Crystal	Space group	Case	Functional	Remark	Result
cubic Mg₄Pd₁₂B	Im-3m, #229	-	ML-r2SCAN	-	formation energy from the elements -0.51 eV per atom
a-Zr₀.₈Al₀.₂O₁.₉/ML WSe₂ insulator-semiconductor interface	-	-	ML-r2SCAN with hybrid band edges, after melting in r2SCAN	this method failed a lab check	conduction band offset (Zr₀.₈Al₀.₂O₁.₉ relative to WSe₂) 1.16 eV
Ca5Si3 on SiGe(110)	-	-	ML-r2SCAN with HSE06 band edges	this method failed a lab check	Schottky barrier Φn 0.75 eV
NiPt3S4	P42/m	-	ML-r2SCAN and HSE06	-	high-frequency dielectric constant ε∞ 12.4
Ra6Sc2In4O15	P2/c	-	ML-r2SCAN	-	effective hole mass 1.79 m₀
YRhGe2	Cmcm	-	ML-r2SCAN	-	unscreened plasma frequency 4.98 eV
rhombohedral La₂BeGeO₆	R-3, #148	(10-14) face	ML-r2SCAN	-	surface energy γ 1.16 J/m^2
GeS2	Fd-3m	neutral Ge vacancy, Ge-rich	ML-r2SCAN+rVV10	-	energy of formation 2.94 eV
Ba18Sr27O5	P1	-	ML-r2SCAN	-	estimated band gap 0.00 eV
Immm CsO(010) on R-3m B6O(0001)	-	-	ML-r2SCAN+rVV10 with HSE06 band edges	-	valence band offset of CsO with respect to B₆O 1.66 eV
monoclinic Ag₃NpO₄	C2/c, #15	Agᵢ migration, ion charge: 1, path: the easiest	ML-r2SCAN on a learned potential's paths	-	diffusion barrier 0.16 eV
film of RbO(011) on SnNb₂O₆(100)	-	-	ML-r2SCAN+rVV10	this method failed a lab check	ideal work of separation (W_sep) 0.61 J/m^2